Machine-learning estimates for known or invented materials:

Compound	Theory	Remark	Result
NiAl(110) on In2O3(110) (bixbyite structure)	ML-r2SCAN+rVV10 with HSE06 band edges	-	n-type Schottky barrier -0.34 eV
amorphous Ta0.9Si0.1O2.45 on a Si substrate	ML-r2SCAN with hybrid band edges	a learned potential made the glass; this method failed a lab check	electron injection barrier 0.63 eV